Estimates, from a fitted model

Hi all, just a reminder that the ML-estimated average atomic volume of Ba2CI2O6 is 20 Å³ per atom.
The ML-estimated volume per atom shown by Ga0.9866Ta0.3574V0.536Nb0.1Cr0.02O4 is 12.61 Å³/atom.
For the model, CeKO2 gets an ML-estimated volume per atom of 17.73 Å³.
IIRC the ML-estimated atomic volume Ω of F6O2Os is around 13.89 Å³.
The ML-estimated average atomic volume exhibited by Ba6TeSe5 is 37 Å³/atom.
pretty sure the ML-estimated volume per atom of O7P2Rb2Zn [P4_2/mnm] is 16.0 Å³
Cr4Pb3Se24V6 | ML-estimated average volume per atom | 22.3 Å³ per atom
C16H22Cl6F2O2Mg — ML-estimated average volume per atom: 11.34 Å³/atom